Estimates, from a fitted model

Columns: ML-estimated shear modulus [GPa]; ML-estimated atomic volume Ω [Å³ per atom]
Co2CrH2O5, 53 9.02
Gd35Ni50Sc15, 29 19.12
H2Ni2O5Si, 52 9.39
Ti3Si0.3Ge0.7C2, 130 12.18
H2O5TiZn2, 30 10.94
Rb2HgS2, 8 33.6
Cd0.4Mg1.6Ge0.79Sn0.2Sb0.01, 39 22.4
Co2MgSb2Ti (#216), 58 17.74
MgAl2F8, 58 11.58
InPd3, 50 15.71
K6Mn9Cd3Fe2O27, 42 12.99
Au2MgO4, 63 11.70
CeEu2HgSb3, 26 31.1
Ba0.032Mg0.048Al1.99Zn0.74Fe0.18O4, 100 9.65
AlMg9Sr2, 20 26.8
AsCrO6Pt, 100 10.20
S12W3Yb2, 16 23.6
MgN, 77 11.30
Eu3Rh8Sn4, 46 18.59
N9TaZn11, 69 11.70
Dy2O5Pt, 69 12.83
Cl8I3Li3Te2, 7.0 28.8
As2Mn2O8Sr, 36 13.35
Mg0.99Mn0.01O2H2, 37 8.19